Surrogate-model predictions

formula, theory, remark, work of separation per unit area [J m-2]
tetragonal yttrium disilicide (001) grown on zinc tin phosphide (100), ML-predicted r²SCAN+rVV10, this method failed a lab check: work of separation, 1.4
BaNbO3 (100) grown on palladium sulfide (001), ML-predicted r²SCAN+rVV10, this method failed a lab check: work of separation, 2
Fm-3m TiC(100) on R-3m PtCoO2(11-20), ML-predicted r²SCAN+rVV10, -, 2.1
Ba2ZnN2 (001) grown on dicalcium silicide (100), ML-predicted r²SCAN+rVV10, -, 1.2
NbRu (101) grown on Ba2ZrO4 (110), ML-predicted r²SCAN+rVV10, this method failed a lab check: work of separation, 1.8
InGaO3 (0001) grown on Cs2PtC2 (10-10), ML-predicted r²SCAN+rVV10, -, 0.7
Fm-3m PtSn2(110) on Pm-3m PdCu3(110), ML-predicted r²SCAN+rVV10, -, 2.5
platinum (110) grown on MgCu2 (110), ML-predicted r²SCAN+rVV10, -, 4.7
xenon (110) grown on ScNiBi (110), ML-predicted r²SCAN+rVV10, -, 0.3
copper indium sulfide (101) grown on rhombohedral molybdenum disulfide (0001), ML-predicted r²SCAN+rVV10, -, 0.3
dimolybdenum boride (001) grown on VNi3 (001), ML-predicted r²SCAN+rVV10, -, 6.4
titanium diboride (0001) grown on discandium carbide (0001), ML-predicted r²SCAN+rVV10, -, 5.1